These calculated values have been blurred a little, so none is exact.

In the approximate r2SCAN meta-GGA description of Li$_\text{i}$ diffusion in Ga1 In1 O4 Zn1 (P2/m, monoclinic, ordered crystalline, q = +1), the E$_{m}$ in the (0 0 1) plane (upper bound) is 0.24 eV.
For v$_\text{Al}$-mediated Zn$_\text{Al}$ diffusion in Al1 N1 (P6$_{3}$mc, hexagonal, wurtzite, q = -4) (remark: The guest and the vacancy have formal charges of one sign, so they may repel, and be kept together only by the definition), the approximate r2SCAN meta-GGA E$_{m}$ (3D, upper bound) is 3.28 eV.
Note on Fe$_\text{i}$ diffusion in La2 O3 (P$\bar{3}$m1, trigonal, hexagonal, q = +1, unpaired electrons: 3): E$_{m}$ (3D, upper bound) with approximate r2SCAN meta-GGA is about 0.85 eV.
For Al$_\text{i}$ diffusion in Hf1 O2 (Pca2$_{1}$, orthorhombic, polar orthorhombic, q = +3) (remark: 1 of the search's elastic bands or relaxations gave no result, which could hide a lower path), the E$_{m}$ in the (0 1 0) plane (upper bound) expected from approximate r2SCAN meta-GGA is 3.08 eV.
For the E$_{m}$ (3D, upper bound) of Au migration by the interstitial mechanism in La2O3 (P-3m1, hexagonal, charge -1) (remark: In r2SCAN a form with the displaced host atom further from the guest, or the host further rearranged, lies up to 0.2 eV below the lowest compact form), approximate r2SCAN meta-GGA yields 2.24 eV.
The entry for Br$_\text{i}$ diffusion in La2 O3 (P$\bar{3}$m1, trigonal, hexagonal, q = -1) records the approximate r2SCAN meta-GGA E$_{m}$ (3D, upper bound) as 2.15 eV.
Approximate r2SCAN meta-GGA E$_{m}$ in the (2 0 1) plane (upper bound) for v$_\text{O}$-mediated F$_\text{O}$ diffusion in Ga2 O3 (C2/m, monoclinic, β-phase, q = +1): 3.70 eV.
For Ta$_\text{i}$ diffusion in O2 Ti1 (P4$_{2}$/mnm, tetragonal, rutile, q = +5) (remark: r2SCAN's barrier changed by -0.34 eV from the smaller supercell to the larger, so it may not be converged in the cell's size; In r2SCAN another form that isn't compact lies up to 0.2 eV below the one that the barrier counts from), approximate r2SCAN meta-GGA gives the E$_{m}$ (3D, upper bound) as about 1.59 eV.
For Ti$_\text{i}$ diffusion in Be1 O1 (P6$_{3}$mc, hexagonal, wurtzite, q = +2, unpaired electrons: 2), we find the approximate r2SCAN meta-GGA E$_{m}$ (3D, upper bound) to be 1.8 eV.
Checked the approximate r2SCAN meta-GGA E$_{m}$ (3D, upper bound) for Al$_\text{i}$ diffusion in Ga1 N1 (P6$_{3}$mc, hexagonal, wurtzite, q = +1) and got about 1.49 eV.
With the approximate r2SCAN meta-GGA functional, the E$_{m}$ (3D, upper bound) for He$_\text{i}$ diffusion in F3 Y1 (Pnma, orthorhombic, orthorhombic, q = 0) works out to 0.17 eV.
